formula, functional, remark, result
InₓGa₁₋ₓP (x = 0.3125)/AlP interface (substrate: In₀.₃₁₂₅Ga₀.₆₈₇₅As(001)), ML-HSE06 + SOC, this method failed a lab check, conduction band lineup (AlP measured from In₀.₃₁₂₅Ga₀.₆₈₇₅P) -0.39 eV
InₓGa₁₋ₓP (x = 0.0625)/Al₀.₅₆₂₅Ga₀.₄₃₇₅As₀.₅₆₂₅P₀.₄₃₇₅ interface (substrate: AlAs(001)), ML-HSE06 + SOC, this method failed a lab check, conduction band lineup (Al₀.₅₆₂₅Ga₀.₄₃₇₅As₀.₅₆₂₅P₀.₄₃₇₅ measured from In₀.₀₆₂₅Ga₀.₉₃₇₅P) 0.05 eV
GaAs0.125Sb0.875/InP0.625Sb0.375 on InP(001), ML-HSE06 + SOC, this method failed a lab check, conduction band lineup (InP₀.₆₂₅Sb₀.₃₇₅ measured from GaAs₀.₁₂₅Sb₀.₈₇₅) -0.48 eV
Si₀.₁₅₆₂₅Ge₀.₇₁₈₇₅Sn₀.₁₂₅/Si₁₋ₓSnₓ (x = 0.125) interface (substrate: Si₀.₅Ge₀.₅(001)), ML-HSE06 + SOC, this method failed a lab check, conduction band lineup (Si₀.₈₇₅Sn₀.₁₂₅ measured from Si₀.₁₅₆₂₅Ge₀.₇₁₈₇₅Sn₀.₁₂₅) -0.30 eV